1. Sc3Zn32InPd2 in I-43m: ML-DFT-r2SCAN root-mean-square Fermi velocity 5.71 ×10⁵ m/s
2. ScHfSnB in P-3m1: ML-DFT-r2SCAN root-mean-square Fermi velocity 5.26 ×10⁵ m/s
3. AgGaAl in Pnma: ML-DFT-r2SCAN root-mean-square Fermi velocity 10.4 ×10⁵ m/s
4. ZrNiAu in I4mm: ML-DFT-r2SCAN root-mean-square Fermi velocity 5.55 ×10⁵ m/s
5. Ca2Ti15V3Ni13Ir3 in R-3m: ML-DFT-r2SCAN root-mean-square Fermi velocity 1.63 ×10⁵ m/s
6. CaEr2Cu2Si2Pt4 in Pnma: ML-DFT-r2SCAN root-mean-square Fermi velocity 4.15 ×10⁵ m/s
7. NbCoPd4 in C2/m: ML-DFT-r2SCAN root-mean-square Fermi velocity 3.96 ×10⁵ m/s
8. Ba3TiV2Pd3 in C2/m: ML-DFT-r2SCAN root-mean-square Fermi velocity 2.03 ×10⁵ m/s
9. ScLuNiAg in F-43m: ML-DFT-r2SCAN root-mean-square Fermi velocity 5.72 ×10⁵ m/s
10. Sr2CaAs3Pt3 in P-3m1: ML-DFT-r2SCAN root-mean-square Fermi velocity 5.61 ×10⁵ m/s
11. K8ScAu2 in C2/m: ML-DFT-r2SCAN root-mean-square Fermi velocity 3.20 ×10⁵ m/s
12. Zr6MoAg in I4/mmm: ML-DFT-r2SCAN root-mean-square Fermi velocity 3.09 ×10⁵ m/s
13. BaSrAu2Sb2 in P-3m1: ML-r2SCAN+rVV10 root-mean-square Fermi velocity 4.22 ×10⁵ m/s
14. MgIn2Ga in I4/mcm: ML-DFT-r2SCAN root-mean-square Fermi velocity 11.4 ×10⁵ m/s
15. Nb14Cr7Fe3Co8 in P-1: ML-DFT-r2SCAN root-mean-square Fermi velocity 1.70 ×10⁵ m/s
16. Ni2PtGe in P4/mmm: ML-DFT-r2SCAN root-mean-square Fermi velocity 2.66 ×10⁵ m/s
17. LaCu4Si4P5Rh6 in P-1: ML-DFT-r2SCAN root-mean-square Fermi velocity 3.77 ×10⁵ m/s
18. RbV5Te8 in C2/m: ML-r2SCAN+rVV10 root-mean-square Fermi velocity 1.48 ×10⁵ m/s
19. Rh2CuInB in P4/mmm: ML-DFT-r2SCAN root-mean-square Fermi velocity 6.10 ×10⁵ m/s
20. Ti2AlTe in R3m: ML-DFT-r2SCAN root-mean-square Fermi velocity 2.86 ×10⁵ m/s
21. K3BaNi4P7 in Cmcm: ML-DFT-r2SCAN root-mean-square Fermi velocity 3.25 ×10⁵ m/s
22. Sr2NiPdGa4 in Amm2: ML-DFT-r2SCAN root-mean-square Fermi velocity 5.63 ×10⁵ m/s
23. HfTi2Cu3PdAs4 in Pm: ML-DFT-r2SCAN root-mean-square Fermi velocity 2.56 ×10⁵ m/s
24. GaSrIr in P-6m2: ML-DFT-r2SCAN root-mean-square Fermi velocity 6.03 ×10⁵ m/s
25. Ca5Al2Bi in I4/mcm: ML-DFT-r2SCAN root-mean-square Fermi velocity 2.90 ×10⁵ m/s
26. Na3FeSn4Ir5Pt2 in P3m1: ML-DFT-r2SCAN root-mean-square Fermi velocity 3.93 ×10⁵ m/s
27. Ti6RhBi2 in P-62m: ML-DFT-r2SCAN root-mean-square Fermi velocity 2.00 ×10⁵ m/s
28. Mo2InGe in P21/m: ML-DFT-r2SCAN root-mean-square Fermi velocity 3.82 ×10⁵ m/s
29. Sc3AuN in C2/c: ML-DFT-r2SCAN root-mean-square Fermi velocity 2.07 ×10⁵ m/s
30. Pd8Al2O in C2/m: ML-DFT-r2SCAN root-mean-square Fermi velocity 4.63 ×10⁵ m/s
31. Y2ScMg in P4mm: ML-DFT-r2SCAN root-mean-square Fermi velocity 2.54 ×10⁵ m/s
32. Ti2Bi3As in Fmm2: ML-DFT-r2SCAN root-mean-square Fermi velocity 3.80 ×10⁵ m/s